Estimates, from a fitted model

# ML-estimated melting temperature [K]; ML-estimated Debye temperature θ_D [K]; ML-estimated formation energy [eV/atom]
AuMn3 is 1496 290 -0.11
F4MgRb2 is 1115 340 -3.40
AlAu is 1170 250 -0.41
CsAlH4 (cesium tetrahydroaluminate) is 519 190 -0.31
Pd23Ta6 is 1833 300 -0.37
BaCe (Pm-3m) is 1032 120 -0.01
cubic CuLa (Pm-3m) is 990 180 -0.14
F6K3Nd is 1278 280 -3.54